Machine-learning estimates, not calculations

P4/nmm TaMoN(001) on Pm-3m BaNbO3(100)
functional: ML-r2SCAN+rVV10
ideal work of separation: 1.5 J/m²

P-3m1 Ag2F(01-11) on P6/mmm TiB2(10-12)
functional: ML-r2SCAN+rVV10
ideal work of separation: 3.2 J/m²